Output of a DFT surrogate (not calculations)

When the Be3MgS4 (0 0 1) surface (space group No. 121) (from the bulk band edges) is calculated with ML-HSE06, the ionization energy is 6.80 eV.